Values estimated by a neural network for known or invented materials (not first-principles results):

| Formula | Symmetry | Case | Method | Remark | Result |
|---|---|---|---|---|---|
| Rb3AcU2O9 | P-3m1 | calculated at 300 K | ML-r²SCAN | - | isotopically pure lattice thermal conductivity 2.7 W/(m K) |
| Gd3BiC4O12 | P-1 | - | ML-r²SCAN | - | estimated band gap 3.1 eV |
| a-Ge0.21As0.04Sb0.75 | - | - | ML-r2SCAN+rVV10 | a learned potential made the glass | density 5.9 g/cm³ |
| ordered Sr0.5Ca0.5AuP | P-3m1 | - | ML-r²SCAN | - | shear modulus 41 GPa |